Estimates, from a fitted model

# ML-estimated E_g [eV]; ML-estimated modulus of compression [GPa]; ML-estimated coefficient of thermal conductivity [W/mK]; ML-estimated highest phonon frequency [cm⁻¹]; ML-estimated heat of formation [eV/atom]
Li0.9Mg0.1Ge1.91Al0.09N3: 3.90 141 14.5 865 -0.55
lutetium ytterbium vanadium oxide Lu$_{0.68}$Yb$_{0.32}$VO$_4$: 3.61 147 4.93 941 -3.16
C$_2$S$_3$O$_8$: 5.24 12.2 3.35 1669 -1.04
Ag$_3$Te$_{1.8}$Cl$_{0.2}$Au (I4$_1$32, no. 214): 0.84 51 0.240 204 -0.11
CuErTeO: 2.06 82 1.95 448 -1.99
Ca$_3$AsN$_{0.94}$P$_{0.06}$: 1.46 65 3.02 403 -1.25
PrLi$_3$N$_6$O$_{18}$: 4.60 27.5 1.49 1536 -1.00
CdCu$_2$SiO$_4$: 2.08 114 2.26 944 -1.66
Rb4Sb2PtCl12: 2.00 15.9 0.426 330 -1.47
AgAl0.9Ga0.1Te2 (I-42d): 2.10 43.7 1.01 323 -0.42
FeGeSe3: 1.25 37.1 3.33 320 -0.39
gallium copper sulfide Ga$_{1.65}$Cu$_{0.3}$S$_{2.7}$: 2.56 56 3.37 399 -0.89
Ge$_{0.99}$Si$_{0.01}$Te: 0.65 36.4 1.77 151 -0.23
KGdSe2: 3.10 38.0 2.30 183 -1.98
NaZn4P3: 1.44 53 2.52 331 -0.39
MnEu$_2$Si$_2$S$_6$O: 2.54 51 1.40 705 -1.72
AgTlGeSe$_3$: 1.48 26.7 0.278 285 -0.31
BiSb$_{0.96}$Ta$_{0.04}$O$_4$: 3.16 104 3.14 800 -1.56
AgBr$_{0.1}$Cl$_{0.9}$: 3.02 43.0 0.57 145 -0.63
barium calcium tin oxide BaCa$_3$Sn$_4$O$_{12}$: 4.28 166 3.18 753 -2.61
LiTl6Te2O10: 2.66 45.9 0.95 676 -1.11
YTeSO: 1.37 63 19.9 554 -2.02
YSb$_2$PCl$_{14}$: 3.56 11.6 0.58 501 -1.24
Ba$_2$MgAg$_2$Se$_2$O$_2$: 1.96 62 1.43 428 -1.86
Be2WCO6: 3.97 83 5.3 1603 -2.24
GeHgLi2PbS5: 2.28 40.4 0.64 459 -0.73
Nd$_2$Er$_2$Te$_6$WS$_2$: 0.43 55 0.76 283 -1.38
MnCs$_2$SbSe$_2$Br$_3$: 1.88 16.4 0.425 246 -1.18
YBiSeO2: 1.18 83 1.81 490 -2.21
beryllium silver niobium oxide BeAgNb$_2$O$_7$: 2.68 148 1.87 950 -2.47
Li2PrSbO4: 3.24 74 1.62 658 -2.47
Rb$_{0.98}$K$_{0.02}$PCaO$_4$: 7.55 58 1.85 1084 -3.00